Within ML-DFT-r2SCAN, Sc3Zr5 (Cmcm) is found to have a shear elastic modulus of 38 GPa.

the InxGa1−xAs (x = 0.25)/AlxGa1−xP (x = 0.5) heterojunction on a (001) GaAs substrate was studied in ML-HSE06 + spin-orbit coupling (remark: this method failed a lab check), where its valence band offset ΔEv (positive if lower in the second layer) equals 0.7 eV.

Within ML-DFT-r2SCAN, CaTi2Rh2 (P63/mmc) is found to have a shear elastic modulus of 31 GPa.

Within ML-r2SCAN+rVV10, kesterite Ag2ZnSiSe4 (remark: without LO-TO splitting) is found to have a highest-frequency Γ mode without LO–TO splitting of 401 cm⁻¹.